Neural-network predictions for real and hypothetical materials (not first-principles results):

ML-r²SCAN+rVV10 predicts that monolayer SnSe2 on PtTe2 has an energy per unit area to separate the interface into unrelaxed slabs of 0.31 J/m^2.

ML-r²SCAN+rVV10 predicts that monolayer WSe2 on Mo(100) has an energy per unit area to separate the interface into unrelaxed slabs of 1.53 J/m^2.